## Ga0.9375Al0.0625As/Ge0.15625Si0.84375 heterostructure, coherently strained to (001)-oriented InP
ML-HSE06+SOC results
remark: this method failed a lab check
barrier height for holes going from Al0.0625Ga0.9375As to Si0.84375Ge0.15625: -0.03 eV

## MgTe/Cd0.9375Zn0.0625Te heterostructure, coherently strained to (110)-oriented CdTe
ML-HSE06+SOC results
remark: this method failed a lab check
barrier height for holes going from MgTe to Zn0.0625Cd0.9375Te: -0.69 eV